ML-r2SCAN gives Sn4B4O11 [Pm] an elastic stiffness constant C44 of 30.6 GPa.
ML-r2SCAN predicts that SrNi2GeN [I4mm] has an elastic stiffness constant C44 of 54.1 GPa.
ML-r2SCAN gives Bi8Rh [I4/mmm] an elastic stiffness constant C44 of 5.2 GPa.
ML-r2SCAN+rVV10 and r2SCAN gives Ag2MgSiTe4 [I-4] an elastic stiffness constant C44 of 17.7 GPa.
ML-r2SCAN+U and PBEsol+U predicts that Ca3TiMo2O9 [C2] has an elastic stiffness constant C44 of 87.7 GPa.
ML-r2SCAN predicts that Ca8Y5Au2N5 [Pm-3m] has an elastic stiffness constant C44 of 39.4 GPa.
ML-r2SCAN predicts that CePd2Zn9 [Pmmm] has an elastic stiffness constant C44 of 43.9 GPa.
ML-r2SCAN+rVV10 predicts that La5CdGaSn [Fmm2] has an elastic stiffness constant C44 of 21.4 GPa.